Learned estimates of DFT results for possibly hypothetical materials (not first-principles results):

Crystal & Theory & Remark & Result \\
\hline
rock-salt LiF(100)/cubic PbTiO$_3$(110) interface & ML-r2SCAN+rVV10 with HSE06 band edges & - & hole barrier from LiF into PbTiO$_3$ -3.4 eV \\
GaN(11$\bar{2}$0) (wurtzite structure) covered by W(110) & ML-r2SCAN+rVV10 & this method failed a lab check & interfacial work of separation 2.9 J m-2 \\